A: MnV1.5P0.5O6 has an ML-estimated total thermal conductivity of 1.4 W m⁻¹ K⁻¹.